# ML estimates for possibly hypothetical materials (not simulated directly)

ML-r2SCAN with HSE06 band edges run on Sr₃Ga₃SbSi₂O₁₄ [P321, No. 150], As-on-Si substitution (As_Si) (remark: further charges may be stable) finished: trap level E_t − E_v (0/-) = 4.04 eV
ML-r2SCAN with HSE06 band edges run on cubic HfV₂O₇ [Pa3̄, No. 205], Ge-on-vanadium substitution (Ge_V) (remark: further charges may be stable) finished: trap level E_t − E_v (0/-) = 1.33 eV
ML-r2SCAN with HSE06 band edges run on LaOF [P4/nmm, No. 129], Mg-on-La substitution (Mg_La) (remark: further charges may be stable) finished: trap level E_t − E_v (0/-) = 1.26 eV
ML-HSE06 run on ordered Ga₀.₅Al₀.₅Sb [P4̄m2, No. 115], vanadium-on-Sb substitution (remark: further charges may be stable) finished: trap level E_t − E_v (0/-) = 0.31 eV
ML-DD-RSH-CAM run on ScAsO₂(SeO₃)₂ [P2₁/c, No. 14], O vacancy (V_O) (remark: further charges may be stable) finished: trap level E_t − E_v (0/-) = 5.28 eV
ML-r2SCAN with HSE06 band edges run on YScO2(O2) [Cm], C on O's site (remark: further charges may be stable) finished: trap level E_t − E_v (0/-) = 3.63 eV
ML-r2SCAN with HSE06 band edges run on KNaLaNbO5 [P4/nmm], Mg on La's site (remark: further charges may be stable) finished: trap level E_t − E_v (0/-) = 1.47 eV
ML-HSE06 run on Cs₃TaS₄ [P4̄3m, No. 215], Ni-on-Ta substitution (Ni_Ta) (remark: further charges may be stable) finished: trap level E_t − E_v (0/-) = 1.47 eV
ML-r2SCAN with HSE06 band edges run on Li₂AgNbS₄ [Pmn2₁, No. 31], S vacancy (V_S) (remark: further charges may be stable) finished: trap level E_t − E_v (0/-) = 2.70 eV
ML-r2SCAN with HSE06 band edges run on Li2MgSi [P-43m], Cu on Mg's site (remark: further charges may be stable) finished: trap level E_t − E_v (0/-) = 0.00 eV
ML-DD-RSH-CAM run on Th₂Ta₂O₉ [C222₁, No. 20], O vacancy (V_O) (remark: further charges may be stable) finished: trap level E_t − E_v (0/-) = 5.41 eV
ML-r2SCAN with HSE06 band edges run on Mg2Si2As3P [C2], Al on Si's site (remark: further charges may be stable) finished: trap level E_t − E_v (0/-) = 0.07 eV
ML-HSE06 run on Ba₃TiS₅ [I4/mcm, No. 140], Nb-on-Ti substitution (Nb_Ti) (remark: further charges may be stable) finished: trap level E_t − E_v (0/-) = 2.11 eV
ML-r2SCAN with HSE06 band edges run on BaY₄Si₅O₁₇ [P2₁/m, No. 11], K-on-Ba substitution (K_Ba) (remark: further charges may be stable) finished: trap level E_t − E_v (0/-) = 1.55 eV
ML-DD-RSH-CAM run on SnF₄ [I4/mmm, No. 139], Nb-on-Sn substitution (Nb_Sn) (remark: further charges may be stable) finished: trap level E_t − E_v (0/-) = 8.31 eV
ML-r2SCAN with HSE06 band edges run on stannite Cu₂HgSnS₄, Hg vacancy (V_Hg) (remark: further charges may be stable) finished: trap level E_t − E_v (0/-) = 0.02 eV
ML-r2SCAN with HSE06 band edges run on CaLa₂O₄ [Fd3̄m, No. 227], O interstitial (Oᵢ) (remark: further charges may be stable) finished: trap level E_t − E_v (0/-) = 2.34 eV
ML-r2SCAN+rVV10 with HSE06 band edges run on LiLuP₂S₆ [C2/c, No. 15], N-on-S substitution (N_S) (remark: further charges may be stable) finished: trap level E_t − E_v (0/-) = 0.89 eV
ML-HSE06 run on ordered Ga₀.₅Al₀.₅F₃ [R3̄, No. 148], S-on-F substitution (S_F) (remark: further charges may be stable) finished: trap level E_t − E_v (0/-) = 6.13 eV
ML-HSE06 run on CaSbO₂Br [Cmcm, No. 63], O vacancy (V_O) (remark: further charges may be stable) finished: trap level E_t − E_v (0/-) = 3.46 eV
ML-HSE06 run on InTaO4 [P2/c], In on Ta's site (remark: further charges may be stable) finished: trap level E_t − E_v (0/-) = 1.15 eV
ML-DD-RSH-CAM run on BeB2C2 [Pm], C vacancy (remark: further charges may be stable) finished: trap level E_t − E_v (0/-) = 1.45 eV
ML-HSE06 run on SrAl₂S₄ [Fddd, No. 70], P-on-S substitution (P_S) (remark: further charges may be stable) finished: trap level E_t − E_v (0/-) = 1.95 eV
ML-DD-RSH-CAM run on NaBiO₂ [R3̄m, No. 166], Sn-on-Bi substitution (Sn_Bi) (remark: further charges may be stable) finished: trap level E_t − E_v (0/-) = 2.29 eV